Estimates, from a fitted model

# ML-estimated melting point [K]; ML-estimated Debye temperature Θ_D [K]; ML-estimated formation enthalpy [eV atom⁻¹]; ML-estimated Young's modulus [gigapascals]; ML-estimated polycrystalline shear modulus [GPa]
Ca3Cu2I2O4 = 1360, 259, -2.1, 68, 27
PrAl₃H₁₂ (Fm3̄c) = 766, 503, -0.17, 68, 28
KCd$_{2}$ = 611, 148, -0.12, 21, 8
MnAuGe = 1005, 206, -0.14, 77, 28
MgNiO2 = 2495, 735, -2.2, 270, 110
Hf$_{3}$In = 2057, 248, -0.24, 150, 55
Yb5Tl2 = 1126, 138, -0.37, 41, 16
orthorhombic Nb$_{2}$B$_{3}$ (Cmcm, orthorhombic) = 3180, 818, -0.8, 523, 220
orthorhombic Cu$_{3}$W$_{2}$O$_{9}$ (Pnma, orthorhombic) = 1385, 334, -1.6, 100, 40
CeHfFe$_{2}$Si$_{3}$ = 1733, 389, -0.69, 200, 79
Mo0.08W0.92O3 = 1578, 389, -2.2, 180, 75
Tl$_{2}$Sn(PS$_{3}$)$_{2}$ = 817, 168, -0.42, 28, 11
K2Y7 = 1122, 179, 0.00, 27, 11
monoclinic Hf$_{15}$Nb$_{35}$Ru$_{50}$ (P2$_{1}$/m, monoclinic) = 2137, 305, -0.39, 200, 71
ClO = 157, 151, -0.15, 11, 4.2
B$_{2}$Rh = 1771, 593, -0.26, 300, 120
Co$_{4}$Si$_{5}$ = 1543, 570, -0.40, 230, 90
K$_{2}$TeH$_{6}$ = 545, 197, -0.28, 16, 6.7
Ca4Nb2O9 (P63/m) = 2173, 513, -3.3, 160, 61
BSeCO = 639, 237, -0.75, 27, 11
rhombohedral CuBi(TaSe$_{3}$)$_{2}$ (R$\bar{3}$, rhombohedral) = 1281, 179, -0.64, 53, 21
In$_{3}$AgTe$_{2}$As$_{2}$ = 1069, 192, -0.28, 51, 20
K$_{3}$PrHo$_{3}$H$_{15}$ = 1096, 332, -0.54, 61, 25
Sm$_{6}$GeS$_{5}$ = 2228, 276, -2.1, 100, 41